Estimated by a model fitted to DFT

Calculations on Fm-3m Pb(110) on P4/mbm Mo3B2(201) with ML-predicted r2SCAN+rVV10 yield a W_sep of 2.07 J m-2.

With ML-predicted r2SCAN+rVV10, we obtain for a film of Cu (100) [Fm3̄m] on Ba₃GeO (010) [Pnma] (remark: this method failed a lab check: work of separation) a W_sep of 1 J m-2.

With ML-predicted r2SCAN+rVV10, we obtain for Pm-3m RuAl(110) on Fm-3m Pd(100) a W_sep of 4.21 J m-2.

With ML-predicted r2SCAN+rVV10, we obtain for P63mc BeO(11-20) on P3121 BeF2(10-11) a W_sep of 0.66 J m-2.

With ML-predicted r2SCAN+rVV10, we obtain for a film of NbO (110) [Pm3̄m] on SnF₃ (100) [Fm3̄m] (remark: this method failed a lab check: work of separation) a W_sep of 2.49 J m-2.

Calculations on a film of Pb (111) [Fm3̄m] on SrTiO₃ (100) [Pm3̄m] with ML-predicted r2SCAN+rVV10 (remark: this method failed a lab check: work of separation) yield a W_sep of 0.59 J m-2.

Calculations on a film of MoGe₂ (001) [Pnma] on Cu₂CdSiS₄ (110) [Pmn2₁] with ML-predicted r2SCAN+rVV10 (remark: this method failed a lab check: work of separation) yield a W_sep of 1.28 J m-2.

Calculations on a film of MoTe₂ (001) [P2₁/m] on Ti (0001) [P6₃/mmc] with ML-predicted r2SCAN+rVV10 yield a W_sep of 2.09 J m-2.

With ML-predicted r2SCAN+rVV10, we obtain for R-3m MoB2(10-14) on Pm-3m LaZn(100) a W_sep of 3.15 J m-2.

Calculations on rutile-structured SiO₂ (100) with a Pt₃Sn (111) overlayer with ML-predicted r2SCAN+rVV10 (remark: this method failed a lab check: a work of adhesion's change between two substrates) yield a W_sep of 0.43 J m-2.

Calculations on a film of LaTe (100) [Fm3̄m] on Ti₃AlN (100) [Pm3̄m] with ML-predicted r2SCAN+rVV10 yield a W_sep of 1.26 J m-2.

Calculations on a film of Mo₅Si₃ (100) [I4/mcm] on RbCaF₃ (100) [Pm3̄m] with ML-predicted r2SCAN+rVV10 (remark: this method failed a lab check: work of separation) yield a W_sep of 0.83 J m-2.

With ML-predicted r2SCAN+rVV10, we obtain for I-4 ZnGa2S4(100) on P21/m ZrS3(001) a W_sep of 0.16 J m-2.

With ML-predicted r2SCAN+rVV10, we obtain for Fd-3m HfW2(111) on P63/mmc V2AlC(0001) a W_sep of 5.69 J m-2.

With ML-predicted r2SCAN+rVV10, we obtain for a film of Co₂B (101) [I4/mcm] on Ca₂SiO₄ (100) [Pnma] (remark: this method failed a lab check: work of separation) a W_sep of 1.15 J m-2.

Calculations on a film of PdSb₂ (100) [Pa3̄] on NiB (010) [Cmcm] with ML-predicted r2SCAN+rVV10 yield a W_sep of 1.64 J m-2.